{"formula": "orthorhombic Au3La2Zn", "sg": "Pmm2", "xc": "ML-r2SCAN", "elastic constant (C44) [GPa]": 21.4}
{"formula": "rhombohedral Ge2Mo18Np3Pt24Te6Y8", "sg": "R-3", "xc": "ML-r2SCAN", "states at Fermi level with spin-orbit coupling [per eV per atom]": 0.502}
{"formula": "Zr5Ga5Fe3Co2C5", "sg": "P-1", "xc": "ML-r2SCAN", "Young's modulus [GPa]": 235}
{"formula": "Si0.875Sn0.125/Si0.90625Ge0.09375 on GaAs(110)", "xc": "ML-HSE06 + spin-orbit coupling", "predicted first layer's gap [eV]": 0.81}
{"formula": "triclinic Mg3MnN3", "sg": "P1", "xc": "ML-r2SCAN", "elastic constant (C33) [GPa]": 214}
{"formula": "monoclinic Br5Cl10In3Mn3Na3", "sg": "C2/c", "xc": "ML-r2SCAN + spin-orbit coupling", "r2SCAN gap with the coupling [eV]": 2.43}
{"formula": "rhombohedral C4Hf9", "sg": "R32", "xc": "ML-r2SCAN", "net magnetic moment [μB per atom]": 0.001}
{"formula": "monoclinic Al2STi3", "sg": "P2/m", "xc": "ML-r2SCAN", "density [g/cm³]": 3.98}
{"formula": "La2Rh2Ge", "sg": "C2/c", "xc": "ML-r2SCAN", "permittivity at 633 nm (ε2)": 20.9}
{"formula": "tetragonal F4Ge", "sg": "I4/mmm", "xc": "ML-r2SCAN", "mean sound speed [km/s]": 3.08}
{"formula": "P-3m1 Co2AlSi2(11-20) on I-43m Ca4Al6O13(100)", "xc": "ML-r2SCAN+rVV10 with HSE06 band edges", "remark": "this method failed a lab check", "hole barrier [eV]": 3.59}
{"formula": "rhombohedral CaH6Si", "sg": "R-3m", "xc": "ML-r2SCAN", "hole mass (along c) [m_e]": 0.84}
{"formula": "Ti(0001)/BaO-terminated BaTiO3(001) (cubic perovskite structure) interface", "xc": "ML-r2SCAN+rVV10", "remark": "this method failed a lab check", "work of adhesion (at most twice the metal's surface energy) [J/m²]": 1.35}
{"formula": "trigonal AgAs2NaTh", "sg": "P3m1", "case": "(11-20) surface plane, from the bulk band edges", "xc": "ML-HSE06", "electron affinity [eV]": 2.81}
{"formula": "triclinic CoLa10Rh4Tc3", "sg": "P1", "xc": "ML-r2SCAN", "interband ε2 (0.75 eV)": 47.1}
{"formula": "tetragonal BiNi3", "sg": "I4/mmm", "xc": "ML-r2SCAN", "plasmonic quality −ε1/ε2 at 633 nm": 0.34}